Estimates from a network trained on simulations for known or invented materials (not simulated directly)

CsIBr2(11-20) [R-3m] covered by cubic LaS(100)
functional: ML-r2SCAN+rVV10
remark: this method failed a lab check
ideal work of separation: 1.46 J m⁻²

hexagonal Ru(10-10) covered by cubic GaP(100), lattice match 2
functional: ML-r2SCAN+rVV10
remark: this method failed a lab check
ideal work of separation: 3.82 J m⁻²

rhombohedral Al4C3(0001) covered by tetragonal CaHI(001)
functional: ML-r2SCAN+rVV10
remark: this method failed a lab check
ideal work of separation: 0.26 J m⁻²

tetragonal BaTiO3(100) covered by rhombohedral PdCoO2(01-12)
functional: ML-r2SCAN+rVV10
remark: this method failed a lab check
ideal work of separation: 1.57 J m⁻²

F-43m AlSb(110) on P21/c SrBiO3(10-1)
functional: ML-r2SCAN+rVV10
remark: this method failed a lab check
ideal work of separation: 2.32 J m⁻²

R-3m Ba3P2O8(0001) on P-4m2 AlGaAs2(001) [zincblende (100)]
functional: ML-r2SCAN+rVV10
remark: this method failed a lab check
ideal work of separation: 0.56 J m⁻²

P63/mmc MoSe2(0001) on P-6m2 MoP(10-11)
functional: ML-r2SCAN+rVV10
remark: this method failed a lab check
ideal work of separation: 1.03 J m⁻²

cubic YPd3(100) covered by monoclinic MoTe2(001)
functional: ML-r2SCAN+rVV10
remark: this method failed a lab check
ideal work of separation: 1.63 J m⁻²